{"formula": "Ag(111)/Nb2O5(110) interface", "xc": "ML-r2SCAN+rVV10 with HSE06 band edges", "n-type Schottky barrier height [eV]": 1.27}